| formula | space group | method | density of states at the Fermi level [per eV per atom] |
|---|---|---|---|
| ZrScGa2Cu2Ni10 | P-1 | ML-DFT-r2SCAN | 0.67 |
| MgAlZnAgAu4 | R-3m | ML-DFT-r2SCAN | 0.247 |
| Hf6N5 | C2/m | ML-r2SCAN+rVV10 | 0.328 |
| Ni-Al-Pd-Cd compound Ni₂₆Al₂Pd₄₉Cd | P3 | ML-DFT-r2SCAN | 0.67 |
| Y-Pd-Pt compound Y₄Pd₅Pt | C2/m | ML-DFT-PBEsol | 0.474 |
| F₂RhCuAu₆ | R3̄m | ML-DFT-r2SCAN | 0.342 |
| Y₂Ni₃Si (yttrium nickel silicide) | P6₃/mmc | ML-DFT-r2SCAN | 0.519 |
| Y-Sn-In compound Y₄SnIn₅ | P4/mmm | ML-DFT-r2SCAN | 0.500 |